Approximate values: calculated results with some random noise added.

For B for Si in plane 2 (site 2, with 1 Ti and 3 Si as neighbours) at a contact of amorphous Ti0.50Si0.50 on Si, sample 16, the electron barrier height shift expected from approximate r2SCAN (VASP, relaxed) is 0.1 eV.
We consider the H interstitial at the interface between Ge and the Si(111) substrate (areal density 1.95 × 10¹⁴ cm⁻²), for which the approximate DFT-r2SCAN impurity energy in bulk germanium relative to bulk silicon is 0.1 eV.
For C substituting for Ge in plane 1 at the interface of amorphous Ti0.33(Si,Ge)0.67 on Si0.5Ge0.5 (site 3, with 1 Ti, 2 Ge and 1 Si neighbors, sample 2), we find the approximate r2SCAN (VASP, relaxed) energy of segregation from the bulk to be 0.6 eV.
The approximate PBE0 result for the (2+/+) thermodynamic transition level above the valence band edge of a pair made of a vacancy on the Hf sublattice and H in an interstitial position (V_Hf–H_i) in hafnon (hafnium silicate) (remark: the host may rearrange around v_Hf–H_i(+2); the host may rearrange around v_Hf–H_i(+1)) is 1.0 eV.
The entry for a pair made of a Si substitutional on In and H in an interstitial position (Si_In–H_i) in zinc-blende indium phosphide records the approximate DFT-HSE06 association energy for neutral defects (positive means attraction) as about 0.88 eV.
In this work, the minimum computed energy of the pair at 3.08 Å relative to the pair at its shortest separation (total charge +1) for a pair made of a B substitutional on Al and a S substitutional on N (BAl–SN) in 2H-aluminum nitride at the approximate DFT-r2SCAN level is 1.45 eV.
For reference, the approximate r2SCAN+rVV10 with HSE06 band edges conduction band offset (SrZrO3 relative to SiGe) for an orthorhombic strontium zirconate (010)/cubic SiGe(110) junction is 0.79 eV.
The table lists the approximate DFT-HSE06 (3-/4-) thermodynamic transition level below the conduction band edge for a pair made of a vacancy on the Zn sublattice and a vacancy on the Zn sublattice (VZn–VZn) in wurtzite zinc oxide (P6_3mc, hexagonal) (remark: v_Zn–v_Zn(-4) may not be converged) as -0.13 eV.
Evaluating the E_mig along [0 0 1] for vacancy-mediated Nb diffusion on the Zr sublattice in monoclinic zirconium dioxide (P2_1/c, monoclinic, monoclinic, triply negative) with approximate DFT-HSE06 gives about 3.0 eV.
We consider Au2Pb on InAlP2(001) (remark: this method failed its lab check), for which the approximate r2SCAN with HSE06 band edges ΦBn is about 1.7 eV.
Result for the Ta impurity in Rh at T = 550 K, approximate DFT-r2SCAN level, free energy change per solute atom on segregation from the bulk to grain boundaries: -0.4 eV.
Our approximate r2SCAN+rVV10 estimate of the work of separation per unit area for P6/mmm CoSn(10-10) on P21/m MoTe2(001) is 1.4 J/m².
The value we adopt for the approximate r2SCAN+rVV10 with HSE06 band edges conduction band offset (MgI2 relative to TiNBr) of monolayer magnesium iodide stacked on monolayer titanium nitride bromide is about 2.60 eV.
The value we adopt for the approximate r2SCAN+rVV10 with HSE06 band edges conduction band offset (Y2SiO5 relative to BeS) of a monoclinic yttrium orthosilicate (10-1)/cubic beryllium sulfide (111)B junction is -0.44 eV.
Approximate PBE0 puts the (3+/0) thermodynamic transition level above the valence band edge for a pair made of a S substitutional on O and Na in an interstitial position (S_O–Na_i) in alpha-quartz silica (P3_221, trigonal) (remark: S_O–Na_i(+3) may not be converged; the host may rearrange around S_O–Na_i(+3)) at about 2.43 eV.
The approximate DFT-r2SCAN (2-/3-) thermodynamic transition level above the valence band edge for a pair made of a Mg substitutional on Si and a N substitutional on O (MgSi–NO) in α-quartz silica (remark: Mg_Si–N_O(-3) may not be converged; Mg_Si–N_O can rearrange into a lower defect) is 4.5 eV.
